Compound, Symmetry, Functional, Conduction-band spin-splitting coefficient α [eV Å]
La1 Sc1 Se6 Sr3, R-3c, ML-r²SCAN + SOC, 0.0000
Li5YMo4O16, C2/c, ML-r²SCAN + SOC, 0.0000
Ag2 B1 Ga1 O4, P-1, ML-r²SCAN + SOC, 0.0000
Li1 Na3 O6 Zr2, C2/m, ML-r²SCAN + SOC, 0.0000
Al4 In4 P10 Si1, Pnma, ML-r²SCAN + SOC, 0.0000
As3 K1 Na1, Fmmm, ML-r²SCAN + SOC, 0.0000
Al1 Ge6 K1 S7 Se3, P1, ML-r²SCAN + SOC, 0.1269
H10C36Br15F5, P-1, ML-r²SCAN + SOC, 0.0000
Ga2 O4 Sb1, P4/nnc, ML-r²SCAN + SOC, 0.0000
Ga1 Li1 O12 P4, Pbcn, ML-r²SCAN + SOC, 0.0000
Ga2 Mg2 S3 Te2, P21/c, ML-r²SCAN + SOC, 0.0000
Pt2 Sc1 Sn2 Ta1, P1, ML-r²SCAN + SOC, 0.2936
La2(TeO3)3, Pnma, ML-r²SCAN + SOC, 0.0000
double perovskite Cs2NaBiBr6, -, ML-r²SCAN + SOC, 0.0000
C14H12Na2P2O4, C2/c, ML-r²SCAN + SOC, 0.0000
K2 S4 Sb1 Sc1, P2/m, ML-r²SCAN + SOC, 0.0000
As1 Gd3 N12 P2 W2, R-3c, ML-r²SCAN + SOC, 0.0000
CsAlH, Cmcm, ML-r²SCAN + SOC, 0.0000
Al2InC3O9, P-31c, ML-r²SCAN + SOC, 0.0000
As2 Mg2 Sr1, Pnma, ML-r²SCAN + SOC, 0.0000
Au1 F5 Hg1, P-1, ML-r²SCAN + SOC, 0.0000
Cl2 H10 Mg1 Mn12 N4, P-1, ML-r²SCAN + SOC, 0.0001
Bi4 Li1 Se8 Sn1 Tl1, C2/m, ML-r²SCAN + SOC, 0.0000
C16H16Cl4O, P-1, ML-r²SCAN + SOC, 0.0000